crystal; functional; remark; density [g/cm³]
GaSnAsSb glass (atomic ratio Ga:Sn:As:Sb = 42:7:42:9); ML-r2SCAN+rVV10; a learned potential made the glass; 5.50
amorphous Al56La29Hf10Si5 oxide; ML-r2SCAN+rVV10; a learned potential made the glass; 4.92
GaAgSe glass (atomic ratio Ga:Ag:Se = 36:5:59); ML-r2SCAN+rVV10; a learned potential made the glass; 4.97
Ga–Al–Mg–O glass (23 at.% Ga, 15.7 at.% Al, 1.6 at.% Mg and 59.7 at.% O); ML-r2SCAN+rVV10; a learned potential made the glass; 4.38
Si–In–Ga–O glass (17.9 at.% Si, 14.2 at.% In, 4.4 at.% Ga and 63.6 at.% O); ML-r2SCAN+rVV10; a learned potential made the glass; 4.33
non-crystalline TaAuTi (atomic ratio Ta:Au:Ti = 66:26:8); ML-r2SCAN meta-GGA; a learned potential made the glass; 15.79
amorphous In59Hf26Nb15 oxide; ML-r2SCAN+rVV10; a learned potential made the glass; 7.23
amorphous Si75Zr16Ge9 oxide; ML-r2SCAN+rVV10; a learned potential made the glass; 2.75